ML-r²SCAN+rVV10 predicts that Ba2AuPtBi4 (Amm2) has a Debye temperature (ΘD) of 143 K.

ML-r²SCAN+rVV10 predicts that ordered LiIn0.5Al0.5Te2 (#82) has a predicted lowest direct bandgap of 2.28 eV.